{"formula": "Sr₂TePtSn₄", "sg": "P3m1", "xc": "ML-r²SCAN", "B [GPa]": 42}
{"formula": "Yb₂V₃Zn", "sg": "R3̄m", "xc": "ML-r²SCAN", "B [GPa]": 69}